## GaAs0.1875P0.8125/AlAs0.5625P0.4375 interface on a (001) GaAs substrate
ML-HSE06 with spin–orbit coupling results
remark: this method failed a lab check
hole barrier from the first layer into the second: 0.50 eV